Estimates, from a fitted model

For each compound: ML-estimated band-gap energy [eV]; ML-estimated characteristic Debye temperature [kelvins]; ML-estimated average atomic volume [Å³]; ML-estimated enthalpy of formation from the elements [eV/at.]
La₄Hf(SO)₄, 2.40 323 19.43 -3.20
Ag0.02Cu2.03Mn0.98Sn0.99Se4, 1.22 220 23.8 -0.45
NaP0.08V2.92H8O4, 2.55 516 8.70 -1.10
Ba₀.₀₂Cd₀.₉₈S, 2.47 213 25.2 -0.79
CO0.5S1.5, 4.68 160 23.5 -0.19
Lu₅Sb₂O₁₂, 4.67 429 12.58 -3.18
Be₂Sn₂AsSb₃, 0.57 286 25.6 -0.07
Rb₆Zn₃Ag₄Ge₉Se₂₆, 2.04 172 28.2 -0.64